According to ML-r²SCAN, EuSiNi3Pd (P3m1) has a ħω_p of 3.02 eV.